Machine-learning estimates, not calculations

Task: estimate the estimated r2SCAN+rVV10 result for the hexagonal NbN(10-10)/In(101) interface.
Answer: work of separation 1.09 J/m²

Task: estimate the estimated r2SCAN+rVV10 result for the BaAg2(112)/Ni2Si(001) interface.
Answer: work of separation 2.24 J/m²

Task: estimate the estimated r2SCAN+rVV10 result for Ni(111)/LiGaO2(100) (remark: this method failed a lab check: a work of adhesion's change between two substrates).
Answer: work of separation 1.97 J/m²

Task: estimate the estimated r2SCAN+rVV10 result for W(110) on VB(111) (CrB structure) (remark: this method has passed no lab check, and failed one on pairs that react).
Answer: work of separation 5.46 J/m²

Task: estimate the estimated r2SCAN+rVV10 result for the NdNbO4(22-1)/Mg2Si(111) interface.
Answer: work of separation 0.99 J/m²

Q: What does estimated r2SCAN+rVV10 give for the Bi(0001)/Pt3Ge2(100) interface?
A: The work of separation is 1.39 J/m².

Task: estimate the estimated r2SCAN+rVV10 result for P4/mmm TaRu(110) on F-43m BeS(100) (remark: this method failed a lab check: work of separation).
Answer: work of separation 2.15 J/m²

Q: What does estimated r2SCAN+rVV10 give for the ThP(100)/AuSn4(010) interface?
A: The work of separation is 1.23 J/m².

Task: estimate the estimated r2SCAN+rVV10 result for the NdSe(100)/Mo3Ga(110) interface.
Answer: work of separation 2.49 J/m²

Q: What does estimated r2SCAN+rVV10 give for the TbAs(100)/tetragonal BaTiO3(110) interface (remark: this method failed a lab check: work of separation)?
A: The work of separation is 0.96 J/m².

Task: estimate the estimated r2SCAN+rVV10 result for the AuZn(110)/ErAs(100) interface.
Answer: work of separation 1.42 J/m²

Q: What does estimated r2SCAN+rVV10 give for the SrPd5(10-10)/NdGa2(0001) interface?
A: The work of separation is 3.93 J/m².

Q: What does estimated r2SCAN+rVV10 give for Ir(001)/Ti-terminated Ti2SnC(0001) (remark: this method has passed no lab check, and failed one on pairs that react)?
A: The work of separation is 6.81 J/m².

Q: What does estimated r2SCAN+rVV10 give for P63/mmc NiAs(10-11) on Pm-3m ZrRu(100)?
A: The work of separation is 3.84 J/m².

Q: What does estimated r2SCAN+rVV10 give for the MoP(10-10)/YMg(110) interface?
A: The work of separation is 3.42 J/m².

Task: estimate the estimated r2SCAN+rVV10 result for the MgH2(100)/monoclinic Ga2O3(100) interface.
Answer: work of separation 1.08 J/m²